1. V3AcO9 (C2/c), (100) surface: ML-r²SCAN surface energy γ 0.43 J m-2